compound; symmetry; case; theory; remark; result
MnPb15S48; No. 69; -; ML-r2SCAN+rVV10; -; shear modulus μ 12.9 GPa
nickel(II) carbonate; No. 167; -; ML-r2SCAN+U and HSE06; -; static dielectric constant 6.9
Ta2C contact to BeTe(001); -; -; ML-r2SCAN with HSE06 band edges; this method failed a lab check; n-type barrier height 1.86 eV
lithium orthotantalate; No. 15; -; ML-r2SCAN; without LO-TO splitting; highest Γ-point phonon frequency 805 cm^-1
amorphous B0.5Er0.5O0.91N0.39 on GaN; -; -; ML-r2SCAN with hybrid band edges; "a learned potential made the glass; this method failed a lab check; 4f levels left out"; CBO (B0.5Er0.5O0.91N0.39 relative to GaN) 2.22 eV
Nb2Ca4O9; No. 14; Ti substituting for Nb (Ti_Nb); ML-DD-RSH-CAM; further charges may be stable; (0/−1) CTL above the VBM 2.13 eV
SeO2(100)/Ca3BN3(110) junction; -; -; ML-r2SCAN+rVV10 with HSE06 band edges; -; valence band step from Ca3BN3 to SeO2 -3.36 eV
melt-quenched amorphous Mg-Y-Hf-O (cation ratio Mg:Y:Hf = 58:29:13); -; -; ML-r2SCAN+rVV10; a learned potential made the glass; modulus of elasticity in tension 123 GPa
ML PbI2 in contact with Re(0001); -; -; ML-r2SCAN+rVV10 with HSE06 band edges; this method failed a lab check; n-type barrier height -0.09 eV
AgTaO3/SrSnO3 on BaTi0.25Ge0.75O3(001); -; -; an ML model of a dielectric-dependent hybrid + spin-orbit coupling; this method failed a lab check; conduction band step from AgTaO3 to SrSnO3 0.15 eV
RhIrP; Fm-3m; Ir and Rh on each other's sites, charge: 0; ML-r2SCAN; -; site-exchange energy for two neighboring atoms 0.99 eV
CdTiN2; Pnma; -; ML-r2SCAN; without LO-TO splitting; highest Γ-point phonon frequency 785 cm^-1
Rh4V3LiSb4; No. 199; temperature: 300; ML-r2SCAN; -; isotopically pure average lattice thermal conductivity at room temperature (r2SCAN, BTE) 6.8 W/m·K
ZrCr2O8(0001); No. 164; from the bulk band edges; ML-HSE06; -; VBM depth below vacuum 9.66 eV
CaBaF4; No. 123; -; ML-r2SCAN; -; conduction-band effective mass 0.60 m0
Zn2Mg3O5; No. 186; -; ML-r2SCAN; -; average linear thermal expansivity at room temperature 4.8 ppm/K